Surrogate-model predictions

Task: estimate the surrogate HSE06 result for carbon replacing oxygen paired with sulfur replacing oxygen in polar orthorhombic hafnium dioxide (Pca21) (remark: shallow levels aren't counted).
Answer: ε(4+/6+) − E_v 2.56 eV

Task: estimate the ML-predicted HSE06 result for carbon replacing oxygen paired with selenium replacing oxygen in cubic scandium(III) oxide (remark: shallow levels aren't counted).
Answer: ε(2-/0) − E_v 3.86 eV

Task: estimate the ML-HSE06 result for Mg on Si's site next to Sn on Si's site in 4H-SiC (P63mc) (remark: shallow levels aren't counted).
Answer: ε(1-/0) − E_v 0.71 eV

Q: What does ML-predicted HSE06 give for chlorine replacing phosphorus paired with sulfur replacing phosphorus in gallium(III) phosphide (remark: shallow levels aren't counted)?
A: The ε(2+/3+) − E_v is 1.02 eV.

Task: estimate the ML-estimated HSE06 result for calcium replacing hafnium paired with gallium replacing zirconium in HZO (Pc) (alloy in an ordered configuration) (remark: shallow levels aren't counted).
Answer: ε(0/1+) − E_v 0.74 eV

Task: estimate the surrogate HSE06 result for B on Sr's site next to Cu on Ti's site in tetragonal SrTiO3 (I4/mcm) (remark: shallow levels aren't counted).
Answer: ε(2-/1-) − E_v 1.83 eV

Q: What does estimated HSE06 give for As on Al's site next to Ca on Al's site in wurtzite AlN (P63mc) (remark: shallow levels aren't counted)?
A: The ε(1-/1+) − E_v is 3.64 eV.

Task: estimate the ML-predicted HSE06 result for Ti on Ga's site next to interstitial Fe in beta-Ga2O3 (C2/m) (remark: shallow levels aren't counted).
Answer: ε(0/1+) − E_v 3.86 eV